# Values estimated by a neural network for real and hypothetical materials (not first-principles results)

Formula; Symmetry; Theory; Elastic constant (C11) [GPa]
triclinic Ti6ZnFeAu; P1; ML-r²SCAN; 203
hexagonal CrMgAs; P-62m; ML-r²SCAN; 135